CaThP2O8 (space group Pnma) | ML-r²SCAN | hole effective mass mh*: 4.0 m_e
MnNi4Zr3 (space group I4/mmm) | ML-r²SCAN | plasma frequency: 3.70 eV
film of RuO2(110) on GeF2(011) | ML-r2SCAN+rVV10 with HSE06 band edges (remark: this method failed a lab check) | Ec − EF at the interface: 3.43 eV
amorphous Te35S27Sb21Ge17 | ML-r2SCAN+rVV10 (remark: a learned potential made the glass) | elastic modulus: 20.4 GPa
V4NiO5 (space group I4/m), (001) surface plane | ML-r2SCAN+U | ionization energy: 2.79 eV
wolframite-structured ZnWO4(010)–Bi(0001) interface | ML-r2SCAN+rVV10 (remark: this method failed a lab check) | work of separation (WoS): 0.35 J/m²
amorphous Sc0.67B0.33O0.83N0.45 | ML-r2SCAN+rVV10 (remark: a learned potential made the glass) | elastic modulus: 124 GPa
Cd4Mg2Se3S3 (space group R3m) | ML-r2SCAN and r2SCAN+rVV10 | static k value: 8.3
HgB3As3Se (space group R3m), temperature: 300 | ML-r²SCAN | mean κ_lat at 300 K with no phonon–isotope scattering (r2SCAN phonon BTE): 6.9 W/(m·K)
Ba2SrWN4 (space group Fddd), Sr migration by the interstitial mechanism, charge: 2, path: the easiest | ML-HSE06 on a learned potential's paths | activation energy for migration: 0.58 eV
film of PdCu3(111) on TlSe(211) | ML-r2SCAN+rVV10 with HSE06 band edges (remark: this method failed a lab check) | Ec − EF at the interface: 0.14 eV
La2BeZnS5 (space group Cmc21) | ML-r²SCAN | average electron effective mass: 0.71 m_e